Estimates for ideal, clean interfaces

crystal	functional	remark	work of separation [J/m²]
fcc Rh(111) covered by rock-salt TbTe(100)	estimated r²SCAN+rVV10	-	2.74
CaWO4(001)/Pb(111) interface	estimated r²SCAN+rVV10	this method failed a lab check: a work of adhesion's change between two substrates	0.31
TeO2(101)/RuAl(110) interface	estimated r²SCAN+rVV10	this method failed a lab check: a work of adhesion's change between two substrates	1.25
orthorhombic YBO3(100) covered by cubic KHgF3(110)	estimated r²SCAN+rVV10	-	1.41
fcc Th(111) covered by monoclinic Ir4Si5(001)	estimated r²SCAN+rVV10	-	3.75
cubic NaCl(110) covered by rhombohedral BaSnF6(11-20)	estimated r²SCAN+rVV10	-	0.34
orthorhombic Ta3S2(010) covered by trigonal Ti2O(01-11)	estimated r²SCAN+rVV10	-	1.46
tetragonal Th2N2Te(101) covered by hexagonal CaAgP(10-10)	estimated r²SCAN+rVV10	-	1.59
cubic NbRuSb(110) covered by trigonal Mg3Nb6O11(01-12)	estimated r²SCAN+rVV10	-	2.17
perovskite Ti3AlC(100) covered by tetragonal Zr2Si(211)	estimated r²SCAN+rVV10	-	3.29
rock-salt LiI(100) covered by tetragonal SnO(001)	estimated r²SCAN+rVV10	-	0.2
cubic GeTe(110) covered by tetragonal AgLaOS(001)	estimated r²SCAN+rVV10	-	1.04
tetragonal WSi2(001) covered by ZrSi2-type HfGe2(001)	estimated r²SCAN+rVV10	-	2.55
cubic Si(110) covered by orthorhombic BaTiO3(100)	estimated r²SCAN+rVV10	-	1.68
P42/mnm CrO2(100) on F-43m LiAlGe(110)	estimated r²SCAN+rVV10	this method failed a lab check: work of separation	2.12
P63/mmc Zr(0001) on R3c ZnSnO3(11-20)	estimated r²SCAN+rVV10	this method failed a lab check: work of separation	4.84